Estimates for ideal, clean interfaces

| Formula | Theory | Remark | Work of separation [J/m²] |
|---|---|---|---|
| SmRh (111) deposited on c-BN (111)B | ML-estimated r²SCAN+rVV10 | this method failed a lab check: work of separation | 3.47 |
| Pm-3m Ti3InN(100) on P-3m1 Li2CeP2(10-11) | ML-estimated r²SCAN+rVV10 | this method failed a lab check: work of separation | 1.95 |
| ZrTe2 (0001) deposited on SiC2N4 (100) | ML-estimated r²SCAN+rVV10 | this method failed a lab check: work of separation | 0.2 |
| Cu (111) deposited on Hf5Te4 (110) | ML-estimated r²SCAN+rVV10 | - | 1.71 |
| Ti5Se4 (110) deposited on fcc Co (100) | ML-estimated r²SCAN+rVV10 | - | 2 |
| CoSi2 (110) deposited on Nb3Pt (100) | ML-estimated r²SCAN+rVV10 | - | 4.27 |
| Pt (111) on top of MoO2 (−101) | ML-estimated r²SCAN+rVV10 | this method has passed no lab check, and failed one on pairs that react | 1.12 |
| Re (0001) deposited on AlB2 (0001) | ML-estimated r²SCAN+rVV10 | - | 4.35 |
| Ti2C (111) deposited on MoB (001) | ML-estimated r²SCAN+rVV10 | - | 5.43 |
| Pm-3m ScAl3(111) on Fm-3m Pb(100) | ML-estimated r²SCAN+rVV10 | - | 1.31 |
| Ge (111) deposited on YCuS2 (001) | ML-estimated r²SCAN+rVV10 | - | 0.85 |
| P63/mmc Mg(0001) on Fd-3m ZrMo2(111) | ML-estimated r²SCAN+rVV10 | - | 3.3 |